These calculated values have been blurred a little, so none is exact.

We consider the indium-hydrogen pair (In_Hf–H_i) in monoclinic hafnia (P21/c, #14), for which the approximate hybrid DFT (HSE06) complex binding energy (positive = bound) for EF at the CBM is 0.23 eV.
For reference, the approximate r2SCAN+rVV10 with HSE06 band edges VBO (KPrS2 − BaTiO3) for the rhombohedral KPrS2 (10-14)/rhombohedral BaTiO3 (11-20) interface (remark: 4f levels left out) is 1.89 eV.
With exchange and correlation described by approximate DFT (r2SCAN), the activation barrier for 3D migration (upper bound) for diffusion of sulfur-site oxygen via sulfur vacancies in bulk 2H-molybdenum disulphide (q = 0) (remark: At the highest saddle the closed shell isn't the lowest electronic state; If the spin changes on the way, to 2 unpaired electrons, the barrier in r2SCAN could be as low as 2.74 eV; If the spin changes on the way, to 2 unpaired electrons, the barrier in HSE06 could be as low as 2.54 eV) is about 5.98 eV.
The value we adopt for the approximate hybrid DFT (HSE06) complex binding energy (positive = bound) for neutral defects of the arsenic-oxygen pair (As_Si–O_i) in silicon is about 0.20 eV.
This section concerns CdSe0.3125Te0.6875/CdTe on CdTe(001), whose CBO (CdTe − CdSe0.3125Te0.6875) in approximate HSE06 + SOC is 0.4 eV.
Result for the phosphorus-vacancy pair (PSe–VW) in 2H-tungsten diselenide (P63/mmc, #194) (remark: P_Se–v_W(0) can rearrange into a lower defect; P_Se–v_W can rearrange into a lower defect), approximate hybrid DFT (HSE06) level, complex binding energy (positive = bound) for neutral defects: 1.01 eV.
The short answer is that the approximate hybrid DFT (HSE06) ΔEm for 3D migration for interstitial sodium (Na_i) diffusion in cuprite copper(I) oxide (q = +1) is 0.15 eV.
Evaluating the solute-vacancy binding energy (positive = attractive) for diffusion of molybdenum-site indium via molybdenum vacancies in molybdenum with approximate DFT (r2SCAN) gives about 0.61 eV.
The approximate hybrid DFT (HSE06) number for the interface segregation energy with respect to a bulk-like site in In0.25Ga0.75As of interfacial As-site Te in the In0.25Ga0.75As/GaAs(001) heterostructure (1.56×10¹⁴ per cm²) is about 0.0 eV.
For S on O's site next to a vacancy of O in monoclinic HfO2 (P21/c) (remark: a level of S_O–v_O may be missing), the complex binding energy (positive = bound) for neutral defects expected from approximate hybrid DFT (HSE06) is -0.1 eV.
With approximate hybrid DFT (HSE06), the complex binding energy (positive = bound) for neutral defects for the carbon-fluorine pair (CSi–FC) in 4H-silicon carbide is 1.90 eV.
With exchange and correlation described by approximate DFT (r2SCAN), the complex binding energy (positive = bound) for Cl_O[1+] + V_Zn[1−] -> (Cl_O-V_Zn)[0] for the chlorine-vacancy pair (ClO–VZn) in zinc oxide is about 1.3 eV.
Applied to Cr migration by the interstitial mechanism in Si3N4 (P63/m, β-phase, charge +1, unpaired electrons: 5), approximate DFT (r2SCAN) gives the barrier to migration in the [0 0 1] direction as 0.06 eV.
Question: For the hafnium-zirconium pair (HfAl–ZrAl) in α-aluminum oxide, what is the complex binding energy (positive = bound) for Hf_Al[1+] + Zr_Al[1+] -> (Hf_Al-Zr_Al)[2+] in approximate hybrid DFT (HSE06)? Answer: about -0.44 eV.
